{"formula": "largely disordered Al3Pt/a-HfSiO4", "xc": "ML-r²SCAN", "remark": "a learned potential made the glass", "unrelaxed interfacial separation energy per unit area [J m-2]": 1.60}